Approximate values: calculated results with some random noise added.

With exchange and correlation described by approximate HSE06, the E_seg (relative to bulk InP) for sulfur substituted for arsenic or phosphorus at the interface between In₀.₅Ga₀.₅As and the InP(001) substrate (1.43×10¹⁴ per cm²) is about -0.03 eV.
The acceptor ionization energy (0/1-) that approximate r2SCAN assigns to a Si vacancy paired with a F atom occupying a C lattice site in 4H-carborundum is 1.86 eV.
Approximate r2SCAN predicts the relative energy of the most stable configuration found at 4.6 Å separation (q = 0, closest pair set to zero) for a S vacancy paired with a Mo atom occupying a W lattice site in 2H-tungsten(IV) sulfide to be about 0.10 eV.
The predicted Schottky barrier to the valence band for the W(100)–monolayer GeSe interface (remark: the sheet didn't stay whole; this method failed a lab check: a barrier's change between two contacts, against spectra), using approximate r2SCAN+rVV10 with HSE06 band edges, is about 1.05 eV.
